C9 Cl14 F5 P1 Se1 [P-1, #2] by ML-r2SCAN+rVV10 → mean electron effective mass 8.0 m_e
Ho3 K6 La1 Pt3 S12 [R3m, #160] by ML-HSE06 + spin-orbit coupling → mean electron effective mass 0.55 m_e
Na2Ge2O5 (sodium digermanate) [Pbcn, #60] by ML-r2SCAN meta-GGA → mean electron effective mass 0.44 m_e
C16H13AtO2S [P-1, #2] by ML-r2SCAN+rVV10 → mean electron effective mass 5.9 m_e